All values below are estimates from a machine-learned model of what the named method would give, not calculations or measurements. Some random noise has been added.

ML-predicted r²SCAN interface segregation energy (referenced to the dopant inside the semiconductor, negative if the best interface site attracts it) for Li at an interstitial site in the interfacial region of Tm/SiGe (001) (remark: an idealized interface): about -0.5 eV.
Method: ML-predicted r²SCAN; property: interface segregation energy (referenced to the dopant inside the semiconductor, negative if the best interface site attracts it); structure: the Zr5Ge3/Ge (110) interface with the Sn_Ge substitutional defect (remark: an idealized interface); value: -0.2 eV.
Evaluating the minimum segregation energy (interface minus semiconductor interior, at the most favourable site) for a single B atom replacing Si sitting between the TiPdGe film and the Si (001) surface (remark: an idealized interface) with ML-predicted r²SCAN gives about -0.9 eV.
For In on a host lattice site in the interfacial region of RhGe/SiGe (110) (remark: an idealized interface), we find the ML-predicted r²SCAN bulk-to-interface transfer energy (dopant energy at the best interface site minus that in the semiconductor) to be -1.0 eV.
